Estimates, from a fitted model

Columns: ML-estimated work function Φ [eV]; ML-estimated shear modulus G [GPa]; ML-estimated melting temperature [K]; ML-estimated highest phonon frequency [cm⁻¹]
LiPrSi 2.79 41 1478 364
La0.12Sr0.88B6 2.90 120 2740 1235
In3Se4 4.76 15 1096 207
Re0.05AsRu0.95 5.06 80 1613 310
Ba8Ca(GaN2)6 3.19 39 1491 648
As2Fe2Mn 4.35 41 1231 298
PrAs6 4.05 28 1070 266
Bi0.9Sb1.1Te4Pb 5.07 20 869 146
Lu2BeS4 4.68 34 1845 526
BrPt 5.03 11 778 246
La0.1Sr0.9B6 2.94 110 2736 1243
KFeP 2.45 23 1203 395
Ba0.98Yb0.02 2.48 5.3 962 91.1
RbAsRh2Se5 4.39 18 1052 284
FeTmTe3 4.63 22 1286 208
DySc3Ge3O12 4.95 66 1872 878